Estimates, from a fitted model

For each compound: ML-estimated S-wave velocity [km/s]; ML-estimated thermal conductivity [W/mK]; ML-estimated volume per atom V₀ [Å³/atom]
LaNi0.2Co1.8P2 3.10, 11, 15.95
Co1 I3 1.28, 1.1, 33.9
Ba2 Mo1 O6 Tm1 3.34, 2.9, 14.51
P3 Ta1 3.62, 12, 15.77